Estimates for ideal, clean interfaces

Calculations on cubic Rb2S (110)/cubic KMgF3 (100) with ML-r²SCAN+rVV10 yield a work of separation of 0.51 J/m². Calculations on hexagonal Zr3Al3C5 (0001)/hexagonal YB2 (11-20) with ML-r²SCAN+rVV10 yield a work of separation of 2.75 J/m². With ML-r²SCAN+rVV10, we obtain for P6/mmm YCo5(10-10) on Pmn21 Cu2MgSiS4(010) (remark: this method failed a lab check: work of separation) a work of separation of 1.54 J/m². Calculations on hexagonal VP (10-10)/C15 NdMg2 (111) with ML-r²SCAN+rVV10 yield a work of separation of 2.43 J/m². With ML-r²SCAN+rVV10, we obtain for cubic RbHgF3 (110)/tetragonal SnO2 (110) a work of separation of 1.1 J/m². With ML-r²SCAN+rVV10, we obtain for monoclinic HgCdO2 (11-1)/tetragonal MnO2 (101) a work of separation of 1.27 J/m². Calculations on TiSi2 (010) (Cmcm)/cubic LaPb3 (111) with ML-r²SCAN+rVV10 yield a work of separation of 2 J/m². Calculations on fcc Ag (111)/cubic CsF (100) with ML-r²SCAN+rVV10 (remark: this method failed a lab check: work of separation) yield a work of separation of 0.3 J/m². With ML-r²SCAN+rVV10, we obtain for Pm-3m NbRh3(100) on Pm-3m TbMg(110) a work of separation of 3.95 J/m². With ML-r²SCAN+rVV10, we obtain for cubic TiC (100)/pyrochlore La2Sn2O7 (100) (remark: this method failed a lab check: work of separation) a work of separation of 0.84 J/m². With ML-r²SCAN+rVV10, we obtain for orthorhombic Ag2SO4 (001)/cubic GaAs (110) a work of separation of 0.75 J/m². Calculations on the interface between Ce (001) and B-type pentoxide-type Nb2O5 (100) with ML-r²SCAN+rVV10 (remark: this method failed a lab check: a work of adhesion's change between two substrates) yield a work of separation of 2.48 J/m². With ML-r²SCAN+rVV10, we obtain for Pm-3m ErMg(110) on Pbcn Rh2O3(001) (remark: this method failed a lab check: work of separation) a work of separation of 5.31 J/m². Calculations on tetragonal Co2B (101)/tetragonal CoSn2 (101) with ML-r²SCAN+rVV10 yield a work of separation of 2.89 J/m². With ML-r²SCAN+rVV10, we obtain for P-3m1 Nd2O2Se(01-11) on I-42d MgGeP2(001) a work of separation of 0.84 J/m². Calculations on hexagonal LiPd (10-10)/orthorhombic RuAs2 (010) with ML-r²SCAN+rVV10 (remark: this method failed a lab check: work of separation) yield a work of separation of 2.46 J/m².